# ML estimates (not simulated directly)

Q: What does ML-DFT-r2SCAN give for a pair of Si_Nb and Nb_Si antisite defects in orthorhombic NbSi₂ (Cmcm, #63) (charge: 0)?
A: The formation energy of a pair of neighbouring anti-site defects is 4.20 eV.

Task: estimate the ML-r2SCAN+rVV10 result for Sn and Si on each other's sites in SnSiS3 (P21/c) (charge: 0).
Answer: formation energy of a pair of neighbouring anti-site defects 2.04 eV